Machine-learning estimates, not calculations

formula; method; remark; result
V(110)/PbWO4(101); estimated r²SCAN+rVV10; this method failed a lab check: a work of adhesion's change between two substrates; work of separation (WoS) 2.14 J m-2
hexagonal Hf(0001) deposited on rhombohedral Sr3P2O8(0001); estimated r²SCAN+rVV10; this method failed a lab check: work of separation; work of interfacial separation 0.94 J m-2
L12 HfIr3(111) deposited on trigonal SiTe2(0001); estimated r²SCAN+rVV10; -; work of interfacial separation 2.44 J m-2
cubic VN(100) deposited on cubic AgBr(100); estimated r²SCAN+rVV10; this method failed a lab check: work of separation; work of interfacial separation 0.83 J m-2
HfO2(010) (Pbca) deposited on orthorhombic BaBr2(100); estimated r²SCAN+rVV10; -; work of interfacial separation 1.24 J m-2
hexagonal NbB2(10-11) deposited on tetragonal Mo3B2(201); estimated r²SCAN+rVV10; -; work of interfacial separation 4.49 J m-2
In(101)/BaO(001); estimated r²SCAN+rVV10; this method failed a lab check: a work of adhesion's change between two substrates; work of separation (WoS) 0.74 J m-2
Ca(001) on Al-ended Nb2AlC(0001) (211 MAX structure); estimated r²SCAN+rVV10; this method has passed no lab check, and failed one on pairs that react; work of separation (WoS) 1.77 J m-2